In place of calculations or measurements, all entries below give a machine-learned model's estimate of what the named method would yield. Some random noise has been added.

Based on ML-r2SCAN+rVV10, the interfacial work of separation for AgMg(110) bonded to rhombohedral MoB2-type MoB2(10-14) with a sheet density of 6.4e14 O atoms per cm² in between (remark: this method has passed no lab check, and failed one on pairs that react) is estimated at 2.4 J/m2.
The relaxed work of separation (impurity left on the energetically preferred surface) for Ru(0001) bonded to rutile-type SnO2(110) with Cl at a coverage of 0.60 ML in between (remark: this method failed a lab check: a work of adhesion's change between two substrates), according to ML-r2SCAN+rVV10, is about 0.5 J/m2.
The ML-r2SCAN prediction for the minimum segregation energy (interface minus semiconductor interior, at the most favourable site) of interstitial F at the interface of Si(111) with an overlayer of Nb3In (remark: an idealized interface) is -1.2 eV.
For a system consisting of the Pb(001)/Sn-ended 211 MAX-type Zr2SnC(0001) interface with F at a dose of 8.7e14 cm^-2 (remark: not checked against measurements), the ML-r2SCAN interfacial work of separation is about 0.50 J/m2.
The ML-HSE06 result for the complex binding energy (sum of the two neutral formation energies minus that of the neutral pair) of the nearest-neighbour configuration of the Ru_Si substitutional defect and Ru substituting for Si in SiGe (F-43m) is 0.5 eV.
According to ML-HSE06, the binding energy (drop in energy from two distant neutral defects to one neutral pair) for Ga substituting for B adjacent to an extra Cr atom between lattice sites in cubic BN equals 0.8 eV.
Method: ML-HSE06; property: association energy (energy released on pairing, with all species neutral); structure: B substituting for Zn and an interstitial Nb atom in adjacent positions in the zinc-blende ZnS lattice; value: 3.0 eV.
Checked the ML-HSE06 neutral complex binding energy for the Ag interstitial as a nearest neighbour of substitutional Pt on the Sn site in SnO (P4/nmm) and got 1.69 eV.
Going by ML-HSE06, the binding energy (separated minus paired, all defects neutral) for the Ta-on-In substitution with a single Au interstitial as its nearest neighbour in InP should be 1.3 eV.
For a vacant site bordered by four Mg in substitutional positions in Si, the total binding energy (neutral cluster relative to all its separate neutral parts, positive if bound) at the ML-HSE06 level of theory is 5.9 eV.
Estimated best-site segregation energy (interface minus semiconductor interior) for the YGe/Si(110) interface with Ta at an interstitial site (remark: an idealized interface) (ML-r2SCAN): -2.64 eV.
The ML-r2SCAN value of the energy of segregation (dopant at the optimal interface site minus dopant in the semiconductor) for an interstitial Ni atom placed at the amorphous Ti0.6Zn0.4O1.6-on-SiGe(001) interface (remark: an idealized interface; a learned potential made the glass) is -0.5 eV.
For the nearest-neighbour configuration of F on the O sublattice and substitutional H on the O site in Sc2O3, the binding energy (energy released when two neutral defects form a neutral pair) expected from ML-HSE06 is 2.67 eV.
